Please note that all values here are machine-learned estimates of the indicated method's results, not actual calculations or measurements. Some random noise has been added.

The binding energy for neutral defects (positive if bound) obtained with ML-predicted HSE06 for a vacancy of O next to Au on Ga's site in InGaZnO4 (P2/m, an ordered alloy) is 3.9 eV.
For the complex binding energy (positive = bound) for neutral defects for a selenium–tantalum defect pair (Se_Ge–Ta_Si) in zincblende Si0.5Ge0.5 (ordered alloy), the ML-predicted HSE06 value is 1.49 eV.
With the ML-predicted r2SCAN functional, the segregation energy per dopant atom for a single antimony atom replacing Si at the interface of SiGe3(001) with an overlayer of amorphous Y0.9Hf0.1O1.55 (remark: an idealized interface; a learned potential made the glass) works out to about -0.1 eV.
In the ML-predicted r2SCAN description of the Zn(0001)/W-terminated WC(0001) interface with 2.0 boron atoms per square nanometre (remark: not checked against measurements), the relaxed adhesion energy (work per area to split the interface, minimized over which surface keeps the impurity) is 2.7 J/m^2.
For Mn on Ca's site next to interstitial Ta in CaF2 (Fm-3m), we find the ML-predicted HSE06 Eb for neutral pair from neutral constituents (energy cost of separating the pair) to be about 4.8 eV.
If you need the interfacial segregation energy (energy at the preferred interface site, taking the semiconductor interior as zero) for one iron atom in an interstitial position in the interfacial region of Cu/Si(001) (remark: an idealized interface), ML-predicted r2SCAN gives -2.1 eV.
Evaluating the pairing energy (> 0 is attractive) for neutral pair from neutral constituents for silicon-site palladium adjacent to silicon-site hafnium in zinc-blende Si0.5Ge0.5 (F-43m, no. 216, long-range-ordered alloy) with ML-predicted HSE06 gives 1.23 eV.
Our ML-predicted HSE06 estimate of the Eb (positive = bound) for neutral pair from neutral constituents for the vacancy-Pd pair (Vac(O)–Pdᵢ) in α-tin(II) oxide is 1.2 eV.
The ML-predicted HSE06 prediction for the pairwise binding energy of an adsorbed gold atom immediately neighbouring an adsorbed nitrogen atom in ML MoSe2 (remark: all defects neutral) is 0.09 eV.
In this work, the separation energy per unit area (after relaxation, impurity kept on the side that minimizes the energy) for an interface holding nitrogen at 12.3 atoms per nm² between Co(0001) and corundum-type In2O3(11-20) (remark: not checked against measurements) at the ML-predicted r2SCAN level is 0.05 J/m^2.
The relaxed work of separation (impurity left on the energetically preferred surface) that ML-predicted r2SCAN assigns to the interface between Ag(111) and Pd2Si(11-21) containing 5.6e14 atoms/cm² of hydrogen (remark: not checked against measurements) is 1.50 J/m^2.
Going by ML-predicted r2SCAN, the solute segregation energy (energy with the dopant at its preferred interface site less that with it in the semiconductor) for substitutional selenium on the Si site at the junction of SrSi and SiGe(110) (remark: an idealized interface) should be about -3.0 eV.
The value we adopt for the ML-predicted r2SCAN+rVV10 interfacial work of separation of the Cu(111)-on-LiTaO3(10-10) interface carrying manganese at a coverage of 0.79 ML (remark: this method failed a lab check: a work of adhesion's change between two substrates) is 1.9 J/m^2.
The ML-predicted r2SCAN prediction for the segregation energy of interstitial copper at the plane of contact between amorphous Zr0.2Ti0.8O2 and Ge(001) (remark: an idealized interface; a learned potential made the glass) is -1.0 eV.
Estimated Eb (energy released on pairing) for neutral pair from neutral constituents for a complex of substitutional phosphorus on the germanium site and substitutional carbon on the oxygen site in tetragonal germanium dioxide (ML-predicted HSE06): 1.74 eV.
We report the ML-predicted r2SCAN+rVV10 interfacial work of separation for a film of Ti(0001) on AlF3(01-12) with nitrogen at a coverage of 0.90 ML at the interface (remark: this method failed a lab check: a work of adhesion's change between two substrates) as 1.2 J/m^2.
ML-predicted HSE06 binding energy (neutral defects, > 0 is attractive) for the La-Pd pair (La_Ti–Pd_i) in tetragonal SrTiO3: 3.5 eV.
The pairing energy (neutral pair from neutral constituents, energy cost of separating the pair) obtained with ML-predicted HSE06 for a Br–vacancy defect pair (BrSi–VGe) in zinc-blende SiGe (modeled as an ordered alloy) is 2.5 eV.
